{"formula": "Ti3Ba2O8", "sg": "P4bm, #100", "case": "evaluated at temperature T = 300 K", "xc": "ML-r2SCAN", "median mean free path (MFP) of heat-conducting phonons [nm]": 4.3}
{"formula": "GaAl5Sb3P3", "sg": "I4_1md, #109", "case": "evaluated at temperature T = 300 K", "xc": "ML-r2SCAN", "median mean free path (MFP) of heat-conducting phonons [nm]": 347}
{"formula": "NiCu2TeO6", "sg": "Pnn2, #34", "case": "evaluated at temperature T = 300 K", "xc": "ML-r2SCAN", "median mean free path (MFP) of heat-conducting phonons [nm]": 46}
{"formula": "ScKSb2S6", "sg": "P2_1, #4", "case": "evaluated at temperature T = 300 K", "xc": "ML-r2SCAN", "median mean free path (MFP) of heat-conducting phonons [nm]": 16.0}